amorphous SiO₂/HfO₂ gate stack with 75% Zr–25% Al oxide dipole layer
functional: ML-r2SCAN
remark: a learned potential made the glass; this method failed a lab check; the HfO2 is largely crystalline
threshold voltage shift ΔVth: -0.028 V

NbPdSi (space group Pnma), Nb–Pd antisite pair, charge: 0
functional: ML-r2SCAN
site-exchange energy for two neighboring atoms: 1.45 eV